Formula  Space group  System  Theory  Remark  Result
La<sub>3</sub>Y<sub>3</sub>Al<sub>2</sub>SnO<sub>14</sub> (10-12)  P321  -  ML-r2SCAN meta-GGA  -  surface energy per unit area 1.3 J/m2
RbGeNbO5  Pnma  (001) surface  ML-r2SCAN+rVV10  -  ionization energy 5.9 eV
Mn<sub>15</sub>V<sub>4</sub>Co<sub>5</sub>Pb<sub>8</sub>  I4/mmm  -  ML-r2SCAN meta-GGA  -  predicted energy band gap 0.0 eV
Zn<sub>2</sub>BeO<sub>3</sub>  Imm2  Li dopant on a Be site (LiBe), in the growth that favours it most  ML-r2SCAN with HSE06 band edges  further charges may be stable  defect formation energy with E<sub>F</sub> halfway between the VBM and CBM 0.3 eV